* 1L MoTe2 supported on NbN(100): ML-r2SCAN+rVV10 unrelaxed interfacial cleavage energy 1.15 J/m2
* monolayer BiOI on Os(10-10): ML-r2SCAN+rVV10 unrelaxed interfacial cleavage energy 0.83 J/m2